A fitted model's guesses for real and hypothetical materials

Calculations on AlSn4Bi [P2/c] with ML-r²SCAN yield an absorptive part of the interband relative permittivity at 3 eV of 13.
With ML-r²SCAN, we obtain for Y$_{3}$Mg$_{2}$Al$_{9}$ [Immm] an absorptive part of the interband relative permittivity at 3 eV of 19.
With ML-r²SCAN, we obtain for Ca$_{2}$BaCu$_{2}$Zn$_{2}$Si$_{4}$ [Immm] an absorptive part of the interband relative permittivity at 3 eV of 13.
With ML-r²SCAN, we obtain for Y6Zn5Ga [Cmmm] an absorptive part of the interband relative permittivity at 3 eV of 15.